| compound | symmetry | case | theory | remark | result |
|---|---|---|---|---|---|
| Ca₅ZnTe₆ | I4₁md | - | ML-r2SCAN shifted to the HSE06 gap+SOC | - | efficiency of an ideal solar cell 0.5 μm thick by direct absorption 17.6 % |
| Zr₃TiSi₄ | Pm | - | ML-DFT-r2SCAN | - | absorption of a small sphere in water (400 to 700 nm) 14.4 μm²/μm³ |
| MoRh₄Pt₄ | P1 | - | ML-DFT-r2SCAN | - | rms Fermi velocity 2.95 ×10⁵ m/s |
| Ca₂IrPt₆ | P-3m1 | - | ML-DFT-r2SCAN | - | universal anisotropy index 0.38 |
| Mo₂NBr₈ | P2/c | - | ML-r2SCAN+U+rVV10 | - | longitudinal sound speed 2.24 km/s |
| K3SrCe2S6 | C2/m | - | ML-r2SCAN+rVV10 | - | cohesive energy 4.69 eV/atom |
| Y₂WO₆ | P2₁2₁2₁ | Pm on the Y site, optimal growth conditions for forming the defect | ML-r2SCAN with HSE06 band edges | further charges may be stable | formation energy with Fermi level at valence band top (charge 0) 0.24 eV |
| Ag₄RuO₄ | P4₂/n | for T = 300 K | ML-DFT-r2SCAN | - | frequency below which heat is carried (50%) 39.9 cm-1 |
| Ta₃NiB₃S₂ | I-4m2 | - | ML-DFT-r2SCAN | - | magnetic moment 0.000 μB/atom |
| SRu₂Ga₃ | Cmmm | - | ML-DFT-r2SCAN | - | density 7.87 g/cm³ |
| CaPt₂Ga₂ | P4/nmm | - | ML-DFT-r2SCAN | - | elastic constant (C66) 34.6 GPa |
| Cs₃Ga₂Cl₉ | P6₃/mmc | for T = 300 K | ML-DFT-r2SCAN | - | tunnelling percent of conductivity 26.3 |